Compound, Symmetry, Theory, Unscreened plasma energy of free electrons [eV]
BaSrAuGa, Amm2, ML-r2SCAN meta-GGA, 3.2
TiZn₂, Fd-3m, ML-r2SCAN meta-GGA, 4.1
Pt₉Cu₂Au, P4₃22, ML-r2SCAN meta-GGA, 5.7
Ba₃YIr₂O₉, P-31m, ML-r2SCAN meta-GGA, 1.1
Li₅Sc₆Cd₂Cu₇Pd₄, P1, ML-r2SCAN meta-GGA, 3.4
Y₃MgAu₂, P4/mmm, ML-r2SCAN meta-GGA, 4.1
RaRuO₃, P6₃/mmc, ML-r2SCAN meta-GGA, 1.7
Ba₈Zr₈Ge₈Pd₇Pt, R3m, ML-r2SCAN+rVV10, 1.6
Mo₆MgAl₅, Cmmm, ML-r2SCAN meta-GGA, 4.3
W2RhAs, I-4m2, ML-r2SCAN meta-GGA, 3.6
Ca3Hf4N2, C2/m, ML-r2SCAN meta-GGA, 2.5
La₃Y₃In₄Cu₈, P6₃mc, ML-r2SCAN meta-GGA, 2.0